Learned estimates of DFT results for materials that may not exist.

According to ML-PBEsol+SOC, CMo3Zn3 [Fd-3m] has a bulk resistivity at room temperature of 101 μΩ-cm.
According to ML-r²SCAN with HSE06 band edges, Si_N in CaSiN2 (calcium silicon nitride) [Pna21] (remark: further charges may be stable) has a (+/0) charge transition level above the VBM of 1.48 eV.
At the ML-r²SCAN level, the (010) face of CaNb2O4 [Pnma] shows a surface formation energy of 1.39 J/m^2.
At the ML model of a learned potential level, a-As32Ga11Ge16S32Se9 shows a density of 3.91 g/cm^3.